ML-r2SCAN predicts that tetragonal Ni1 Rh2 Ti3 Zn3 (I4/m, #87) has a states at Fermi level of 0.53 per eV per atom.